| Crystal | Space group | Case | Functional | Remark | Result |
|---|---|---|---|---|---|
| fcc Au | - | Mn at infinite dilution | ML-r²SCAN | - | enthalpy of dissolution of the solute from its elemental form -0.88 eV |
| Bi1 Co2 K1 Sb2 Ta2 | P3m1 | antisite antimony on the potassium sublattice, growth conditions giving the lowest defect formation energy | ML-r2SCAN with HSE06 band edges | further charges may be stable | formation energy with the Fermi level at midgap 1.21 eV |
| amorphous Sb87Cd13 oxynitride with 32% N | - | - | ML-r²SCAN | a learned potential made the glass | energy of formation per atom -1.19 eV per atom |
| Na(IF5)2(HF2) | I4/mcm | - | ML-r²SCAN | - | enthalpy of formation -1.85 eV per atom |
| Nb1 O4 Rb2 (0 0 1) surface | I4/mmm | - | ML-r²SCAN | - | workfunction 3.86 eV |
| Ag3Ru/Al2O3 interface | - | - | ML-r²SCAN | a learned potential made the glass | rigid work of separation 0.57 J/m2 |
| Al1 Cd1 Te3 Tl1 (1 1 0) surface | C2221 | - | ML-r2SCAN+rVV10 | - | ionization potential 5.17 eV |
| Ag1 Ga4 In5 S10 Se4 | P-42m | - | ML-r2SCAN and r2SCAN+rVV10 | - | electronic contribution to the dielectric constant 5.97 |